RbV7GaHg3Te15S9 in P-1 by ML-GGA-PBEsol -> B0 17.0 GPa
Na3Li4TlCu2IrF18 in C222 by ML-HSE06 -> predicted VBM–CBM gap 2.51 eV
Pt(001)/CaO(001) by ML-r2SCAN+rVV10 (remark: this method failed a lab check) -> work of separation 1.32 J m-2
MgS0.375Se0.625/In0.6875Ga0.3125As0.5P0.5 heterostructure, (110) orientation, at the in-plane lattice constant of GaP0.25Sb0.75 by ML-HSE06+SOC (remark: this method failed a lab check) -> conduction band lineup (second layer measured from the first layer) -0.97 eV
melt-quenched amorphous B0.73Al0.27O0.6N0.6 by ML-r2SCAN+rVV10 (remark: a learned potential made the glass) -> density (d) 2.34 g/cm^3
CaBe4GeP2 in Pm by ML-r²SCAN -> ΔHf -0.45 eV per atom
Na2Al2Te3S in C2, vacancy on the Te sublattice by ML-r2SCAN+rVV10 with HSE06 band edges (remark: further charges may be stable) -> transition level ε(0/-) measured from the VBM 2.49 eV
Y3NbCr2B14MoIr2 in C2/m by ML-r²SCAN -> modulus of rigidity (G) 187 GPa
Sr(BH4)2 in Pbcn by ML-r²SCAN -> predicted VBM–CBM gap 6.11 eV
hexagonal MoC(10-10) on a rock-salt NiO(100) substrate by ML-r2SCAN+rVV10 with HSE06 band edges (remark: this method failed a lab check) -> Schottky barrier Φn 2.80 eV
(110)-oriented Sc4AsS3 surface in Cmmm by ML-rev-vdW-DF2 -> workfunction 3.98 eV
Ag3ScGeO5 in P2/c, neutral O vacancy, O-rich by ML-r²SCAN -> formation energy E_f 3.06 eV